According to ML-r2SCAN+rVV10, HoMg (100) on MnO₂ (100) (remark: this method failed a lab check) has a work of separation of 5.82 J/m².
According to ML-r2SCAN, V₅Zn(20-1) surface (C2/m) has a work function of 3.90 eV.